# Values estimated by a neural network (not first-principles results)

With ML-DFT-r2SCAN, we obtain for Sc9Cu2Y in I4_1/amd, #141 a g(E_F) of 0.83 per eV per atom. With ML-DFT-r2SCAN, we obtain for Cu2CaP4 in Fddd, #70 a g(E_F) of 0.107 per eV per atom.